Machine-learning estimates, not calculations

estimated r²SCAN+rVV10 run on tetragonal zirconia-structured ZrO2(101) covered by CuZn(110) (remark: this method failed a lab check: a work of adhesion's change between two substrates) finished: interfacial work of separation = 0.73 J m-2
estimated r²SCAN+rVV10 run on I4/mcm Zr2Si(101) on Pm-3m Ni3Si(111) finished: interfacial work of separation = 3.7 J m-2
estimated r²SCAN+rVV10 run on C15 YRh2(110)/rhombohedral GaF3(01-12) (remark: this method failed a lab check: work of separation) finished: interfacial work of separation = 1.95 J m-2
estimated r²SCAN+rVV10 run on CaFe2O4-type SrY2O4(001)/tetragonal Ga2AsP(100) [zincblende (110)] finished: interfacial work of separation = 0.85 J m-2
estimated r²SCAN+rVV10 run on cubic SrMg(100)/cubic CdTe(100) (remark: this method failed a lab check: work of separation) finished: interfacial work of separation = 1.41 J m-2
estimated r²SCAN+rVV10 run on I4/mmm Pa(101) on P-6m2 MoP(10-11) finished: interfacial work of separation = 4.43 J m-2
estimated r²SCAN+rVV10 run on hexagonal Co(0001)/tetragonal WSi2(110) finished: interfacial work of separation = 4.43 J m-2
estimated r²SCAN+rVV10 run on Pmmn CuTe(001) on P63/mmc Os(0001) finished: interfacial work of separation = 1.63 J m-2